{"formula": "Al2PdSe4", "sg": "I4/m", "xc": "ML-r²SCAN+rVV10", "magnetization M [μB per atom]": 0.00}
{"formula": "Heusler Ag2ErIn", "xc": "ML-r²SCAN", "remark": "4f moments left out", "magnetization M [μB per atom]": 0.00}